Properties predicted by machine learning for materials that may not exist.

crystal & symmetry & functional & remark & result \\
\hline
monolayer ZrNCl on Re(0001) & - & ML-r2SCAN+rVV10 with HSE06 band edges & this method failed a lab check & Schottky barrier Φn 0.08 eV \\
SrAu3As3 & Pmmn & ML-GGA-PBEsol & - & formation energy per atom -0.37 eV per atom \\